Estimated by a model fitted to DFT

{"formula": "α-Al2O3", "case": "Fe–H defect pair (Fe_Al–H_i)", "xc": "ML-estimated HSE06", "binding energy Eb (energy released on pairing) for Fe_Al⁻ + H_i⁻ → (Fe_Al–H_i)²⁻ [eV]": 0.37}
{"formula": "3C-SiC", "sg": "F-43m, no. 216", "case": "Pt–O defect pair (Pt_Si–O_i)", "xc": "estimated HSE06", "binding energy Eb (energy released on pairing) for Pt_Si⁺ + O_i⁰ → (Pt_Si–O_i)⁺ [eV]": 0.75}